Estimates, from a fitted model

# ML-estimated band gap [eV]; ML-estimated formation enthalpy [eV/atom]; ML-estimated Debye temperature [K]; ML-estimated thermal conductivity [W/(m K)]
ScV(WO4)2 1.01, -2.62, 453, 3.62
Tl₃SbS₂.₃Se₀.₇ 1.53, -0.36, 121, 0.332
Cu₂.₂₁₄Zn₀.₉₃₅Sn₁.₀₁₉Se₃.₆S₀.₄ 1.05, -0.48, 250, 2.31
RbSiAsS₄ 2.70, -0.83, 201, 1.01
RbErHfS₄ 2.32, -2.00, 225, 1.44
Cs₀.₀₅Rb₀.₉₅PrS₂ 3.59, -2.09, 252, 2.04
Ag₃CuSnS₄ 1.35, -0.30, 184, 0.322
CsAgZrS₃ 1.80, -1.39, 206, 0.63